To the reader: each result here is what a machine-learned model estimates the named functional would give, not a calculation or measurement. Some random noise has been added.

With ML-estimated r2SCAN+rVV10, the work of adhesion (energy per area to part the interface into relaxed surfaces, leaving the impurity where the energy is lower) for the K(110)/TiSi(001) (FeB structure) stack with C at a dose of 7.1e14 cm^-2 between the layers (remark: this method has passed no lab check, and failed one on pairs that react) is about 1.0 J/m².
Going by ML-estimated r2SCAN, the work of adhesion (energy per area to part the interface into relaxed surfaces, leaving the impurity where the energy is lower) for the Be(0001)-on-B-ended TaB2(0001) (aluminium diboride structure) interface carrying 5.2 atoms/nm² of B (remark: not checked against measurements) should be about 1.3 J/m2.
The film-substrate work of separation (including relaxation, with the impurity remaining on the surface where it is more stable) that ML-estimated r2SCAN assigns to CrB-type VB(101) covered first with Cl at 1/3 monolayer coverage and then with Au(111) (remark: not checked against measurements) is 0.6 J/m².
Question: For the Au(111)/bixbyite-type Sc2O3(110) interface after the addition of Cl at an areal density of 13.2 nm^-2 (remark: this method failed a lab check: a work of adhesion's change between two substrates), what is the relaxed work of separation in ML-estimated r2SCAN+rVV10? Answer: 0.9 J/m2.
Next is Sn(100) deposited over O at a dose of 9.9e14 cm^-2 on TaN(10-11) (ε-TaN structure) (remark: this method has passed no lab check, and failed one on pairs that react), where ML-estimated r2SCAN+rVV10 puts the impurity-modified work of separation at 0.5 J/m2.
What does ML-estimated r2SCAN+rVV10 give for the work of adhesion (energy per area to part the interface into relaxed surfaces, leaving the impurity where the energy is lower) of the Os(0001)/MoN(10-10) (δ-MoN structure) stack with 3.9 atoms of N per square nanometre between the layers (remark: this method has passed no lab check, and failed one on pairs that react)? 2.7 J/m².
Entry for Au(111) deposited over Cl at 13.5 atoms per nm² on Ta-ended Ta2N(0001) (ε-Fe2N structure) (remark: this method has passed no lab check, and failed one on pairs that react): ML-estimated r2SCAN+rVV10 relaxed work of separation = 0.49 J/m2.
For the Ag(111)/MoO2(-101) (tugarinovite structure) junction incorporating Al at 0.87 monolayer coverage (remark: not checked against measurements), the relaxed work of separation at the ML-estimated r2SCAN level of theory is 1.6 J/m2.
